| Crystal | Method | Remark | Vth shift [V] |
|---|---|---|---|
| a-SiO2/a-HfO2 (oxide layer: 50% La + 50% W, 3.6×10¹⁴ cations/cm²) | ML-DFT (r2SCAN) | a learned potential made the glass; this method failed a lab check; the HfO2 is largely crystalline | -0.42 |
| a-SiO2/a-HfO2 interface with Dy–U oxide interlayer (cation ratio 75:25) | ML-DFT (r2SCAN) | a learned potential made the glass; this method failed a lab check; the HfO2 is largely crystalline | -0.26 |
| amorphous SiO2/HfO2 stack with a layer of gallium oxide at a cation areal density of 3.6×10¹⁴ cm⁻² | ML-DFT (r2SCAN) | a learned potential made the glass; this method failed a lab check; the HfO2 is largely crystalline | 0.13 |
| a-SiO2/a-HfO2 interface with Ce–Dy oxide interlayer (cation ratio 75:25) | ML-DFT (r2SCAN) | a learned potential made the glass; this method failed a lab check; the HfO2 is largely crystalline | -0.46 |
| a-SiO2/a-HfO2 interface with Nb–Bi oxide interlayer (cation ratio 75:25) | ML-DFT (r2SCAN) | a learned potential made the glass; this method failed a lab check; the HfO2 is largely crystalline | -0.34 |
| a-SiO2/a-HfO2 interface with Y–Lu oxide interlayer (cation ratio 75:25) | ML-DFT (r2SCAN) | a learned potential made the glass; this method failed a lab check; the HfO2 is largely crystalline | -0.35 |
| a-SiO2/a-HfO2 interface with Y–Nb oxide interlayer (cation ratio 75:25) | ML-DFT (r2SCAN) | a learned potential made the glass; this method failed a lab check; the HfO2 is largely crystalline | -0.28 |
| a-SiO2/a-HfO2 (oxide layer: 50% Ag + 50% In, 3.6×10¹⁴ cations/cm²) | ML-DFT (r2SCAN) | a learned potential made the glass; this method failed a lab check; the HfO2 is largely crystalline | -0.67 |